Estimated by a model fitted to DFT

estimated r²SCAN+rVV10 run on ScAl₃(100)/La₂O₂S(01-11) (remark: this method failed a lab check: work of separation) finished: ideal work of separation = 1.22 J/m²
estimated r²SCAN+rVV10 run on Gd₂BiO₂(001)/Hf(10-10) finished: ideal work of separation = 2.75 J/m²
estimated r²SCAN+rVV10 run on Fe(100)/Ta₂B(001) finished: ideal work of separation = 5.51 J/m²
estimated r²SCAN+rVV10 run on TiTc(110)/Mg₂Ge(110) (remark: this method failed a lab check: work of separation) finished: ideal work of separation = 3.09 J/m²
estimated r²SCAN+rVV10 run on Fm-3m TaN(100) on Fm-3m NdTe(100) finished: ideal work of separation = 1.47 J/m²
estimated r²SCAN+rVV10 run on Fm-3m Rb2TeCl6(111) on Fm-3m PbS(111) finished: ideal work of separation = 0.19 J/m²
estimated r²SCAN+rVV10 run on ZrRh₃(110)/Mo(111) finished: ideal work of separation = 5.43 J/m²
estimated r²SCAN+rVV10 run on baddeleyite-type ZrO₂(111) covered by Re(0001) (remark: this method failed a lab check: a work of adhesion's change between two substrates) finished: ideal work of separation = 1.61 J/m²